Estimates from a network trained on simulations for known or invented materials

* ZnRb2O2 (space group No. 60): ML-r2SCAN meta-GGA electron polaron mass 0.68 m_0
* Ti2Y6Se3O10 (space group No. 5): ML-r2SCAN meta-GGA electron polaron mass 5.2 m_0